Estimated by a model fitted to DFT

ML-predicted DFT-HSE06 run on zinc-blende InP [F-43m, cubic], Nb substitutional on In neighboring a Si substitutional on In (NbIn–SiIn) (remark: shallow levels aren't counted) finished: charge-state transition level (3+/2+) referenced to the VBM = 0.46 eV
ML-predicted DFT-HSE06 run on wurtzite GaN [P63mc], S on N's site next to a vacancy of N finished: E_bind for S_N^+ + v_N^- ⇌ (S_N–v_N)^0 (energy released on pairing) = 1.03 eV
surrogate DFT-r2SCAN run on lanthanum aluminum oxide LaAlO3 [R-3c, rhombohedral], interstitial Pt (Pt_i) diffusion, rhombohedral, q = +2 finished: migration barrier = 2.37 eV
surrogate DFT-HSE06 run on cubic BAs, Ca substitutional on B neighboring N at an interstitial site (Ca_B–N_i) (remark: shallow levels aren't counted) finished: acceptor ionization energy (0/-) = 1.15 eV
ML-predicted DFT-HSE06 run on C [Fd-3m, cubic], vacancy-mediated Hf diffusion on the C sublattice, diamond-cubic, q = 0 finished: migration barrier = 9.13 eV
ML-predicted DFT-HSE06 run on monoclinic ZrO2 [P21/c, monoclinic], C substitutional on O neighboring a missing Zr atom (CO–VZr) (remark: shallow levels aren't counted) finished: charge-state transition level (2+/0) referenced to the VBM = 2.76 eV
estimated DFT-HSE06 run on monoclinic HfO2, Lu substitutional on Hf neighboring C at an interstitial site (Lu_Hf–C_i) (remark: shallow levels aren't counted) finished: charge-state transition level (3-/4-) referenced to the VBM = 5.55 eV
ML-predicted DFT-HSE06 run on α-quartz SiO2, Be substitutional on Si neighboring a missing O atom (BeSi–VO) finished: E_bind for Fermi level at the valence band maximum (energy released on pairing) = 2.17 eV
ML-DFT-r2SCAN run on cadmium telluride CdTe [F-43m, cubic], interstitial Pd (Pd_i) diffusion, zinc-blende, q = 0 finished: migration barrier = 0.46 eV
surrogate DFT-HSE06 run on diamond cubic Si [Fd-3m, cubic], substitutional W neighboring Co at an interstitial site (W_Si–Co_i) (remark: shallow levels aren't counted) finished: charge-state transition level (3+/2+) under the CBM = 1.12 eV
ML-estimated DFT-HSE06 run on rutile TiO2 [P42/mnm], interstitial C next to interstitial Cr (remark: shallow levels aren't counted) finished: charge-state transition level (6+/4+) referenced to the VBM = 2.02 eV
estimated DFT-HSE06 run on bixbyite In2O3, missing O atom neighboring Fe at an interstitial site (v_O–Fe_i) finished: E_bind for v_O^2+ + Fe_i^3+ ⇌ (v_O–Fe_i)^5+ (energy released on pairing) = -1.76 eV
ML-predicted DFT-HSE06 run on α-Al2O3 [R-3c], Cl on O's site next to Te on O's site finished: E_bind for Fermi level at the conduction band minimum (energy released on pairing) = 0.97 eV
ML-predicted DFT-HSE06 run on ZB GaAs, Si substitutional on As neighboring a Te substitutional on As (SiAs–TeAs) finished: E_bind for Si_As^- + Te_As^+ ⇌ (Si_As–Te_As)^0 (energy released on pairing) = 0.28 eV
surrogate DFT-HSE06 run on indium gallium zinc oxide InGaZnO4 [P2/m, monoclinic], Na substitutional on In neighboring a Sb substitutional on Ga (NaIn–SbGa), alloy in an ordered configuration finished: E_bind for Na_In^0 + Sb_Ga^2+ ⇌ (Na_In–Sb_Ga)^2+ (energy released on pairing) = 0.26 eV
ML-estimated DFT-HSE06 run on wurtzite ZnO [P63mc, hexagonal], As substitutional on O neighboring Mn at an interstitial site (As_O–Mn_i) finished: E_bind for As_O^+ + Mn_i^2+ ⇌ (As_O–Mn_i)^3+ (energy released on pairing) = 1.2 eV
estimated DFT-HSE06 run on h-BN [P63/mmc, hexagonal], La substitutional on B neighboring Be at an interstitial site (La_B–Be_i) finished: E_bind for Fermi level at the valence band maximum (energy released on pairing) = 0.2 eV
ML-DFT-HSE06 run on 4H-SiC, Cl substitutional on C neighboring a Sn substitutional on Si (ClC–SnSi) finished: E_bind for Cl_C^- + Sn_Si^0 ⇌ (Cl_C–Sn_Si)^- (energy released on pairing) = 0.38 eV
surrogate DFT-HSE06 run on monoclinic Ga2O3, Mg substitutional on Ga neighboring Ni at an interstitial site (Mg_Ga–Ni_i) finished: E_bind for Mg_Ga^- + Ni_i^0 ⇌ (Mg_Ga–Ni_i)^- (energy released on pairing) = 0.29 eV
ML-DFT-HSE06 run on tungstenite (WS2) [P63/mmc, hexagonal], Cd substitutional on W neighboring Be at an interstitial site (Cd_W–Be_i) finished: E_bind for Fermi level at the conduction band minimum (energy released on pairing) = 1.63 eV
ML-estimated DFT-HSE06 run on magnesium oxide MgO [Fm-3m, cubic], F substitutional on O neighboring a Zr substitutional on Mg (FO–ZrMg) (remark: shallow levels aren't counted) finished: charge-state transition level (+/0) referenced to the VBM = 6.17 eV
estimated DFT-HSE06 run on wurtzite AlN [P63mc], Be on Al's site next to interstitial N (remark: shallow levels aren't counted) finished: charge-state transition level (-/2-) referenced to the VBM = 3.61 eV
surrogate DFT-HSE06 run on zinc-blende SiGe, Sb substitutional on Si neighboring Mn at an interstitial site (Sb_Si–Mn_i), alloy in an ordered configuration finished: E_bind for Sb_Si^+ + Mn_i^0 + e⁻ ⇌ (Sb_Si–Mn_i)^0 (energy released on pairing) = 0.26 eV
estimated DFT-HSE06 run on hafnium zirconium oxide HfZrO4 [Pc, monoclinic], Hf-on-O antisite defect neighboring Be at an interstitial site (Hf_O–Be_i), alloy in an ordered configuration finished: E_bind for neutral defects (energy released on pairing) = 1.46 eV